# Output of a DFT surrogate for materials that may not exist (not first-principles results)

Q: What does ML-r²SCAN give for a neutral vacant O site in IrO6Pb2 (space group P42/mnm, no. 136) (under oxygen-rich conditions)?
A: The defect formation energy is 1.72 eV.

Task: estimate the ML-r²SCAN result for BeHg3Te4 (space group I-42m, no. 121).
Answer: B0 44.6 GPa